# Output of a DFT surrogate for possibly hypothetical materials (not simulated directly)

## Al0.0625Ga0.9375As/Hg0.625Zn0.25Mg0.125S on GaAs(001)
ML-HSE06 + SOC results
remark: this method failed a lab check
hole barrier from the first layer into the second: 0.9 eV